Estimates, from a fitted model

Columns: ML-estimated fundamental band gap [eV]; ML-estimated enthalpy of formation [eV atom⁻¹]; ML-estimated bulk modulus B [GPa]
EuAl2Se4 = 2.78, -1.51, 36.8
CoF0.06P0.94S = 0.49, -0.62, 150
ZnAlAs0.72P0.28Se = 2.46, -0.76, 70
Al0.83Mn0.17N = 4.49, -1.45, 187
H0.5Cl1.5 = 3.77, -0.24, 6.4
LiCsO = 3.42, -1.59, 25.6
Eu2WCl2O11 = 3.08, -1.63, 51
Ge0.08Sn0.92S = 1.16, -0.49, 33.6
C0.9Se0.1 = 2.41, 0.21, 46.4
NiDy2S4 = 1.20, -1.77, 79
Y3CrCl3O6 = 2.22, -2.98, 83
ScSm2CsSe2O9 = 4.56, -2.61, 56
CoYSrO4 = 1.85, -2.80, 138
K2Rb0.2Na0.8InAs2 = 0.97, -0.58, 24.3
BiGaY4S9 = 1.99, -1.75, 68
EuLu1.8Al0.2Se4 = 1.82, -2.06, 59
AlTa2NO5 = 2.81, -2.82, 231
Cs3Ta0.9Nb8.1Os4O32 = 1.75, -2.34, 93
GdY0.75Sc0.25S3 = 1.98, -2.32, 81
Ag2Bi2F8Ga2O3 = 3.27, -2.05, 63
Sr4Sb3ClO8 = 3.41, -2.43, 47.6
AgAlGeS4 [I-4] = 3.08, -0.73, 41.6
AgTePtS4 = 1.07, -0.20, 42.9
Au7InO6F12 = 2.18, -0.94, 43.5
Cs1.9Rb0.1Te = 3.35, -1.25, 11.2
KNa2AsO4 = 4.83, -2.00, 43.8
CdNa2Si2Se6 = 2.69, -0.85, 25.3
Ge0.06Te0.1Pb0.94Se0.9 = 0.23, -0.46, 49.7
B1.22Sb0.78Te3 = 0.91, -0.01, 21.8
In0.97Ga0.03Sb = 0.22, -0.15, 46.9
BaLiCO3Cl = 6.43, -2.43, 44.0
Cu0.6256Ag0.0544Ga0.64Ge0.35S2 = 2.33, -0.66, 65